Estimates, from a fitted model

For each compound: ML-estimated formation enthalpy [eV/atom]; ML-estimated melting point T_m [kelvin]; ML-estimated shear modulus [GPa]
Mg4Zr3SiGe4 | -0.61 1736 65
LiSi2 | -0.12 1113 38
gadolinium dichloride (Fm-3m) | -2.38 1126 16
Li8ZrGaBrO7 | -2.43 1500 48
K3Yb4MoNO9 | -2.77 1764 41
BaGe2Rh2 | -0.78 1628 43
Cu5Ge2Te3.5S3.5 | -0.27 952 25
aluminum vanadate | -2.80 1476 68
thulium(III) bromide | -2.16 1174 9
strontium sulfite | -2.45 1249 28
PdBr4 | -0.26 423 7.2
Co5As6H22N2O22 | -1.04 674 18
WFeS4 | -0.58 1286 28
Na11O3 | -0.79 685 6.1
TiK2Br6 | -1.70 815 7.2
Sc3ReS8 | -1.49 1498 31